TiMnCo2 [#123], (001)-oriented surface by ML-r2SCAN meta-GGA -> surface energy 2.59 J/m2
Pd2Se [#63] by ML-r2SCAN meta-GGA -> shear modulus 22.8 GPa
Na2ZnSiSe3S [Pc], temperature: 300 by ML-r2SCAN+rVV10 -> mean lattice thermal conductivity with one isotope of each element at 300 K by the Boltzmann equation in r2SCAN 0.78 W/(m K)
CaCO3 [Pnma], C and O on each other's sites, charge: 0 by ML-r2SCAN meta-GGA -> energy to exchange two nearby atoms 9.33 eV
Nb2MoO8 [P-3] by ML-r2SCAN meta-GGA -> bulk modulus 59 GPa
AlAs1−xPx (x = 0.6875)/InxGa1−xP (x = 0.5625) interface, strained to Al0.4375Ga0.5625As (001) by ML-HSE06 + SOC (remark: this method failed a lab check) -> electron barrier from the first layer into the second 0.29 eV
Hf8AsS4F3 [R-3m] by ML-r2SCAN+rVV10 -> formation energy -1.80 eV/atom
InAs1−xPx (x = 0.8125)/InxGa1−xP (x = 0.3125) interface, strained to GaP0.625Sb0.375 (001) by ML-HSE06 + SOC (remark: this method failed a lab check) -> electron barrier from the first layer into the second 0.46 eV
glassy 82.6HfO2–8.7Y2O3–8.7ZrO2 (mol%) by ML-r2SCAN with HSE06's shift (remark: a learned potential made the glass; this method failed a lab check) -> estimated Tauc gap 5.41 eV
FeTiB2O6 [#71] by ML-r2SCAN+U -> shear modulus 76 GPa
interface between Pd (111) and Ta2O5 (110) by ML-r2SCAN+rVV10 with HSE06 band edges -> electron barrier 2.46 eV
1L-BiOCl supported on Mo (111) by ML-r2SCAN+rVV10 -> unrelaxed work of separation 0.76 J/m²
In0.4375Ga0.5625As0.625P0.375/In0.5Al0.1875Ga0.3125P interface, strained to AlP0.4375Sb0.5625 (001) by ML-HSE06 + SOC (remark: this method failed a lab check) -> electron barrier from the first layer into the second 0.44 eV
I4_1/a CaWO4 (001)/F-43m InSb (100) by ML-r2SCAN+rVV10 with HSE06 band edges -> valence offset (film less substrate) -4.72 eV
Al0.5Ga0.5As0.8125P0.1875/GaSb on GaSb(110) by ML-HSE06 + SOC (remark: this method failed a lab check) -> electron barrier from the first layer into the second 0.56 eV
Fm-3m Li2S (111)/F-43m GaAs (110) by ML-r2SCAN+rVV10 (remark: this method failed a lab check) -> work of separation 0.27 J/m²
1L-WS2 supported on Ti2CCl2 by ML-r2SCAN+rVV10 -> unrelaxed work of separation 0.30 J/m²
Fe3Cu6AgBi3O19 [#85] by ML-r2SCAN+U -> electron effective mass 2.18 m_e
glassy Zr40Te23Al18W19 by ML-r2SCAN meta-GGA (remark: a learned potential made the glass; the modulus is about 15% above a fully relaxed glass's) -> Young's modulus 90 GPa
ZnTe (001)–NbIr interface by ML-r2SCAN meta-GGA -> interface energy 1.20 J/m²
P6_3/mmc Pt2B (0001)/Cmcm CaSO4 (100) interface by ML-r2SCAN+rVV10 with HSE06 band edges (remark: this method failed a lab check) -> electron barrier 4.04 eV
Pr4Nd2I9N3 [#60] by ML-HSE06 hybrid DFT (remark: 4f levels left out) -> estimated band gap 3.22 eV
C6H12ZnN8O4 [P-1] by ML-r2SCAN+rVV10 and HSE06 -> static dielectric constant 4.21
1L-MoTe2 supported on Ti (0001) by ML-r2SCAN+rVV10 with HSE06 band edges (remark: this method failed a lab check) -> electron barrier 0.62 eV